# Learned estimates of DFT results

* BiAu4Pd4 in I4/mmm: ML-DFT (r2SCAN) (remark: without LO-TO splitting) highest-frequency Γ mode without LO–TO splitting 174 1/cm
* In8CrAl2As7F54(11-1) slab in P1: ML-DFT (r2SCAN) surface energy 0.21 J m-2
* CuSc4YSi2(121) slab in Imma: ML-DFT (r2SCAN) workfunction 3.41 eV
* MoGd2O6 in P2_12_12_1: ML-DFT (r2SCAN) E_form -3.13 eV atom⁻¹